Estimates for ideal, clean interfaces

According to estimated r²SCAN+rVV10, the PtCoO2(01−12) (delafossite type)/RuAl(110) interface (remark: this method has passed no lab check, and failed one on pairs that react) has a work of separation of 3 J/m^2.

According to estimated r²SCAN+rVV10, Ag2BaSnS4(001) [I222] grown on RbLaS2(0001) [R-3m] has a work of separation of 0.24 J/m^2.

At the estimated r²SCAN+rVV10 level, YSi(010) [Cmcm] grown on Co(111) [Fm-3m] shows a work of separation of 2.45 J/m^2.

According to estimated r²SCAN+rVV10, AgAlSe2(101) [I-42d] grown on ZnSe2(110) [Pa-3] has a work of separation of 0.65 J/m^2.

At the estimated r²SCAN+rVV10 level, Ti3InN(110) [Pm-3m] grown on CuGaTe2(110) [I-42d] (remark: this method failed a lab check: work of separation) shows a work of separation of 2.67 J/m^2.

At the estimated r²SCAN+rVV10 level, Mo3Ga(100) [Pm-3n] grown on MgTe(11-20) [P63mc] (remark: this method failed a lab check: work of separation) shows a work of separation of 1.52 J/m^2.

According to estimated r²SCAN+rVV10, Pm-3m ScPt(111) on R-3m Ti5Al2C3(0001) has a work of separation of 3.63 J/m^2.

At the estimated r²SCAN+rVV10 level, Ru(0001) on CaO(001) (rock salt structure) (remark: this method failed a lab check: a work of adhesion's change between two substrates) shows a work of separation of 1.01 J/m^2.

At the estimated r²SCAN+rVV10 level, Si(100) [Fd-3m] grown on ZnSb(001) [Pbca] shows a work of separation of 1.34 J/m^2.

According to estimated r²SCAN+rVV10, YH2(110) [Fm-3m] grown on Sr(0001) [P63/mmc] has a work of separation of 1.16 J/m^2.

At the estimated r²SCAN+rVV10 level, Pd(100) [Fm-3m] grown on Li3TaO4(001) [C2/c] (remark: this method failed a lab check: work of separation) shows a work of separation of 1.14 J/m^2.

According to estimated r²SCAN+rVV10, PtAl(110) [P213] grown on Cu(110) [Fm-3m] has a work of separation of 3.37 J/m^2.

At the estimated r²SCAN+rVV10 level, Fe3Si(100) [Fm-3m] grown on AgScSe2(10-12) [P-3m1] (remark: this method failed a lab check: work of separation) shows a work of separation of 1.99 J/m^2.

At the estimated r²SCAN+rVV10 level, the CaTiO3(001) (orthorhombic perovskite type)/Au(001) interface (remark: this method failed a lab check: a work of adhesion's change between two substrates) shows a work of separation of 0.77 J/m^2.

At the estimated r²SCAN+rVV10 level, P42/n Hf3Ge(100) on Pm-3m RuAl(110) shows a work of separation of 3.98 J/m^2.

According to estimated r²SCAN+rVV10, Tm(10-11) [P63/mmc] grown on ZrO2(111) [Fm-3m] (remark: this method failed a lab check: work of separation) has a work of separation of 2.34 J/m^2.

According to estimated r²SCAN+rVV10, Ca2Nb2O7(110) [Fd-3m] grown on GaP(110) [F-43m] has a work of separation of 0.76 J/m^2.

At the estimated r²SCAN+rVV10 level, BaO(100) [Fm-3m] grown on PbTe(110) [Fm-3m] shows a work of separation of 0.48 J/m^2.

According to estimated r²SCAN+rVV10, Pm-3n V3Ge(110) on Ibam Ba2ZnSb2(010) (remark: this method failed a lab check: work of separation) has a work of separation of 1.7 J/m^2.

At the estimated r²SCAN+rVV10 level, Ru(10-10) [P63/mmc] grown on ZnAs(001) [Pbca] (remark: this method failed a lab check: work of separation) shows a work of separation of 2.94 J/m^2.

At the estimated r²SCAN+rVV10 level, P21/m ZrTe3(001) on P63/mmc Re(0001) shows a work of separation of 1.75 J/m^2.

According to estimated r²SCAN+rVV10, Cr(110) on Ga-ended Ti2GaC(0001) (211 MAX structure) (remark: this method has passed no lab check, and failed one on pairs that react) has a work of separation of 3.83 J/m^2.

At the estimated r²SCAN+rVV10 level, CsCl(100) [Pm-3m] grown on LiCl(100) [Fm-3m] shows a work of separation of 0.16 J/m^2.

According to estimated r²SCAN+rVV10, TaRu(110) [P4/mmm] grown on BaNb7O9(001) [P4/mmm] has a work of separation of 2.41 J/m^2.

According to estimated r²SCAN+rVV10, Pnma HfSi(001) on P-6m2 WC(11-20) has a work of separation of 3.51 J/m^2.

According to estimated r²SCAN+rVV10, Sr3Ti2O7(001) [I4/mmm] grown on Si(100) [Fd-3m] has a work of separation of 2.15 J/m^2.

According to estimated r²SCAN+rVV10, CoGe(001) [C2/m] grown on BaWO4(001) [I41/a] (remark: this method failed a lab check: work of separation) has a work of separation of 1.24 J/m^2.

According to estimated r²SCAN+rVV10, P63/mmc Ti2AlC(0001) on I-42d AgAlSe2(103) (remark: this method failed a lab check: work of separation) has a work of separation of 2.9 J/m^2.

At the estimated r²SCAN+rVV10 level, RbHoO2(10-14) [R-3m] grown on InNbO4(110) [P2/c] shows a work of separation of 1.3 J/m^2.

At the estimated r²SCAN+rVV10 level, YNi2(111) [Fd-3m] grown on Na3OCl(110) [Pm-3m] (remark: this method failed a lab check: work of separation) shows a work of separation of 1.58 J/m^2.

At the estimated r²SCAN+rVV10 level, NaInS2(10-14) [R-3m] grown on BiI3(01-12) [R-3] shows a work of separation of 0.35 J/m^2.

At the estimated r²SCAN+rVV10 level, Pd4S(100) [P-421c] grown on MgIn2S4(100) [Fd-3m] (remark: this method failed a lab check: work of separation) shows a work of separation of 1.86 J/m^2.